These calculated values have been blurred a little, so none is exact

At the approximate HSE06 level, Al on Zr's site next to F on O's site in monoclinic ZrO2 (P21/c) (remark: the host may rearrange around Al_Zr(+1)) shows a binding energy of the complex for Fermi level at the host's own trapped hole's level (positive if bound) of -0.1 eV.
At the approximate HSE06 level, a Ga-for-Al substitution neighboring H in an interstitial position in theta-aluminum(III) oxide shows a binding energy of the complex for neutral defects (positive if bound) of -0.07 eV.
At the approximate HSE06 level, a Nb-for-Hf substitution neighboring H in an interstitial position in monoclinic hafnium(IV) oxide shows a binding energy of the complex for Nb_{Hf}⁺¹ + Hᵢ⁺¹ -> (Nb_{Hf}–Hᵢ)⁺² (positive if bound) of -0.11 eV.
At the approximate HSE06 level, P on Si's site next to Zr on Si's site in α-quartz SiO2 (P3221) shows a binding energy of the complex for neutral defects (positive if bound) of 0.93 eV.
According to approximate HSE06, a N-for-O substitution neighboring a Sn-for-In substitution in c-diindium trioxide has a (+1/0) CTL above the VBM of 1.36 eV.
At the approximate HSE06 level, a F-for-N substitution neighboring a S-for-N substitution in wurtzite gallium mononitride (P6₃mc) shows a binding energy of the complex for F_{N}⁺² + S_{N}⁺¹ -> (F_{N}–S_{N})⁺³ (positive if bound) of -0.86 eV.
At the approximate HSE06 level, S on P's site next to a vacancy of P in zinc-blende GaP (F-43m) (remark: the host may rearrange around S_P–v_P(0); S_P–v_P can rearrange into a lower defect) shows a (+2/0) CTL above the VBM of 0.82 eV.
At the approximate HSE06 level, a Nb-for-Sn substitution neighboring the Sn vacancy in rutile tin(IV) oxide (remark: Nb_Sn–v_Sn(+1) can rearrange into a lower defect; the host may rearrange around Nb_Sn–v_Sn(+1); the host may rearrange around Nb_Sn–v_Sn(0); Nb_Sn–v_Sn can rearrange into a lower defect) shows a (+1/0) CTL above the VBM of 1.07 eV.
According to approximate HSE06, a Be-for-Al substitution neighboring a Mg-for-Al substitution in wurtzite aluminium nitride has a binding energy of the complex for Be_{Al}⁰ + Mg_{Al}⁰ -> (Be_{Al}–Mg_{Al})⁰ (positive if bound) of 0.32 eV.
According to approximate HSE06, a Zr-for-Y substitution in cubic yttrium sesquioxide has a (+1/0) CTL above the VBM of 5.79 eV.
At the approximate HSE06 level, a Ti-for-Si substitution neighboring H in an interstitial position in 4H-carborundum (P6₃mc) shows a binding energy of the complex for neutral defects (positive if bound) of 0.86 eV.
According to approximate HSE06, a substitutional Al impurity neighboring a substitutional Pt impurity in c-elemental silicon has a binding energy of the complex for Al_{Si}⁻¹ + Pt_{Si}⁺¹ -> (Al_{Si}–Pt_{Si})⁰ (positive if bound) of 0.87 eV.